Machine-learning estimates, not calculations

Formula  Space group  Case  Functional  Remark  Result
alpha-CaF₂  -  interstitial F neighboring Cl at the F position  surrogate DFT-HSE06  shallow levels aren't counted  (-1/0) thermodynamic transition level above the valence band edge 2.9 eV
rutile GeO2  P42/mnm  Ba on Ge's site next to Ti on Ge's site  surrogate DFT-HSE06  shallow levels aren't counted  (+1/+2) thermodynamic transition level above the valence band edge 0.25 eV